Surrogate-model predictions

With ML-estimated HSE06, we obtain for Pt on the Si sublattice directly beside Sb substituting for Si in SiGe, ordered as zinc blende (the real alloy is random) an association energy for Pt_Si(-1) + Sb_Si(+1) → Pt_Si–Sb_Si(0) of 0.28 eV.

With ML-estimated HSE06, we obtain for Fe on Ga's site next to interstitial O in wurtzite GaN a reaction energy gain for Fe_Ga(0) + O_i(-2) → Fe_Ga–O_i(-2) of 0.42 eV.

With ML-HSE06, we obtain for Sb replacing a B atom paired with a H_i interstitial in h-BN (P63/mmc) (remark: shallow levels aren't counted) a ε(+1/0) referenced to the valence band edge of 3.75 eV.

Calculations on K_int(+1) in Cu2O (cuprite) with surrogate r2SCAN yield a rate-limiting migration barrier of 0.24 eV.

Calculations on a nearest-neighbor pair of substitutional copper on the silicon sublattice and beryllium at a silicon site in α-quartz SiO2 with estimated HSE06 (remark: shallow levels aren't counted) yield a -1/-2 charge-state transition energy above the VBM of 3.25 eV.

Calculations on P occupying one Al site in the first coordination shell of substitutional Ga on the Al site in α-Al2O3 with ML-HSE06 yield a binding energy (positive if they attract) (Ga_Al(-2) + P_Al(-4) → Ga_Al–P_Al(-6)) of -0.64 eV.

Calculations on the nearest-neighbour pair of As on the O sublattice and Cd on the Hf sublattice in monoclinic HfO2 with estimated HSE06 yield a binding energy associated with As_O(+5) + Cd_Hf(-2) → As_O–Cd_Hf(+3) of 3.77 eV.

With estimated HSE06, we obtain for Si substituting for Ga directly beside interstitial Li in zinc-blende GaAs (F-43m) (remark: shallow levels aren't counted) a transition level above valence band (+2/0) of 1.22 eV.